ML estimates for materials that may not exist (not first-principles results):

| Formula | Symmetry | Functional | Drude plasma energy ħΩ_p [eV] |
|---|---|---|---|
| WPdAu6 | P4/mmm | ML-r2SCAN | 4.38 |
| Zr2Re3Os | R-3 | ML-r2SCAN | 3.12 |
| LaSc2Ti3Rh4 | P-6m2 | ML-r2SCAN | 2.64 |
| Nb5Pt | Cmmm | ML-r2SCAN | 4.93 |